Machine-learning estimates, not calculations

Compound	Method	Remark	Interfacial work of separation [J/m^2]
Fm-3m TiC(100) on P63/mmc Hf(10-11)	ML-predicted r2SCAN+rVV10	-	3.83
Pd(111) on RuSi(110) (caesium chloride structure)	ML-predicted r2SCAN+rVV10	this method has passed no lab check, and failed one on pairs that react	4.1